Every entry in this file is a machine-learned estimate of what the listed functional would return, not a calculated or measured result. Some random noise has been added.

The entry for a film of nickel (111) on TaN-terminated ε-TaN-type tantalum nitride (11-21) with 1.9 atoms of N per square nanometre at the interface (remark: this method has passed no lab check, and failed one on pairs that react) records the surrogate r²SCAN+rVV10 work of separation as about 3.38 J m-2.
With exchange and correlation described by surrogate hybrid DFT (HSE06), the binding energy (positive if they attract) (between neutral defects) for a complex of Au at the Ge position and interstitial Ni (Au_Ge–Niᵢ) in zinc-blende SiGe (compositionally ordered alloy) is about 1.3 eV.
Surrogate hybrid DFT (HSE06) predicts the association energy (energy released on pairing, with all species neutral) for the first-neighbour pair formed by an adsorbed Cu atom and an added Mo atom on top of the layer in ML molybdenum ditelluride to be about 2.3 eV.
We report the surrogate hybrid DFT (HSE06) stepwise interstitial binding energy for one Zn atom in an interstitial position held at a vacant site bordered by two As in substitutional positions in elemental silicon-I (remark: all defects neutral) as 4.69 eV.
The surrogate r²SCAN+rVV10 work of separation after relaxation for the rhodium (001)/corundum-type alumina (0001) interface after the addition of 8.2 N atoms per square nanometre (remark: this method failed a lab check: a work of adhesion's change between two substrates) is 1.66 J m-2.
Our surrogate DFT (r2SCAN) estimate of the segregation energy (final minus initial energy as the dopant leaves the semiconductor interior for the best interface site) for one Pt atom in an interstitial position at the interface that silicon (110) forms with erbium bismuthide (relaxed from COD 1539423) (remark: an idealized interface) is -2.59 eV.
Based on surrogate DFT (r2SCAN), the relaxed work of adhesion for a film of palladium (001) on polar orthorhombic hafnia-type zirconia (110) with F impurities at 1.1e15 cm⁻² at the interface (remark: not checked against measurements) is estimated at 1.5 J m-2.
The table lists the surrogate hybrid DFT (HSE06) binding energy E$_b$ (neutral pair from neutral constituents, positive if bound) for a nearest-neighbor Co$_\text{i}$–S$_\text{O}$ pair in zircon-type ZrSiO$_4$ as about 0.48 eV.
Modelling La on Zn's site next to Mn on Zn's site in wurtzite ZnO (P63mc) with surrogate hybrid DFT (HSE06), one finds that the pair binding energy (isolated defects minus complex) for neutral pair from neutral constituents is 0.7 eV.
